Task: estimate the ML-r2SCAN meta-GGA result for Au2 Ba1 Ge1 Zn1 (P4/nmm, No. 129).
Answer: Debye temperature T_D 174 K

Q: What does ML-r2SCAN meta-GGA give for Co2 Ir7 Pt1 (P21, No. 4)?
A: The Debye temperature T_D is 395 K.

Task: estimate the ML-r2SCAN+rVV10 result for As10 N2 P1 Sb5 Sc18 (C2/m, No. 12).
Answer: Debye temperature T_D 398 K

Task: estimate the ML-r2SCAN meta-GGA result for Be16 Gd3 Y1 (Imm2, No. 44).
Answer: Debye temperature T_D 605 K